# Learned estimates of DFT results for possibly hypothetical materials

According to ML-PBEsol, a (110)-oriented V2BC2 surface (No. 139) has an electron work function of 4.40 eV. At the ML-r2SCAN+rVV10 level, Ba4Si4Se3S9 (No. 156) shows a formation energy of -1.51 eV per atom. At the ML-DD-r2SCANH with spin-orbit coupling level, K2Zn3Cl8 (No. 100) shows a predicted electronic band gap of 7.85 eV. At the ML-r2SCAN+rVV10 level, a two-layer SbNiTe4 slab (remark: this method failed a lab check) shows a W_sep of 0.462 J/m2. At the ML-HSE06 with spin–orbit coupling level, the Ge–Ga0.8125Al0.1875As heterointerface grown on Ge(110) (remark: this method failed a lab check) shows a conduction band offset ΔEc (positive if lower in Ge) of 0.11 eV. According to ML-r2SCAN, a Ta3Tl/amorphous HfO2 stack, with 7 O/nm² at the interface (remark: a learned potential made the glass; this method failed a lab check) has a Φm,eff of 4.13 eV. According to ML-HSE06, CaAl2Se4 (No. 82) has an ε_inf of 4.85. At the ML-r2SCAN with HSE06 band edges level, C substituting for N in Ba2Si5N8 (No. 31) (remark: further charges may be stable) shows a trap level Et − Ev (0/−) of 1.53 eV. At the ML-r2SCAN level, a-(La2O3)0.307(SiO2)0.484(TiO2)0.209 (remark: a learned potential made the glass) shows a form. energy of -3.38 eV per atom. According to ML-PBEsol, Sc6As5Se (No. 12) has a formation energy of -1.52 eV per atom. According to ML-r2SCAN+rVV10, amorphous Hf56Sc37Ni7 oxide (remark: a learned potential made the glass) has an energy of formation from the elements of -3.69 eV per atom. According to ML-r2SCAN, ScZn5Ga5Cu4Ir (No. 6) has a plasma frequency ωp of 4.66 eV.